formula	space group	case	method	result
monoclinic MnHfCr2O6	P2_1/m, monoclinic	at 300 K	ML-r2SCAN+U	median lifetime of heat-carrying phonons 15.5 ps
monoclinic Sc2S3 (discandium trisulfide)	C2/m, monoclinic	-	ML-hybrid DFT (HSE06)	estimated smallest direct gap 2.48 eV
orthorhombic MnHgSeCl (001) surface	Pmma, orthorhombic	-	ML-r2SCAN+rVV10	estimated surface bandgap Eg 1.11 eV
Ni2CaPuO6	Cmc21	-	ML-DFT (r2SCAN)	estimated smallest direct gap 0.54 eV